Estimated by a model fitted to DFT

ML-estimated HSE06 gives a single Hf atom replacing Al directly beside one Sb atom in place of a host Al atom in wurtzite AlN a binding energy evaluated at mid-gap of -1.04 eV.

ML-HSE06 predicts that the first-neighbour pair formed by B on the Hf sublattice and the N-on-O substitution in monoclinic HfO2 has a complex binding energy for total charge +2 of 3.75 eV.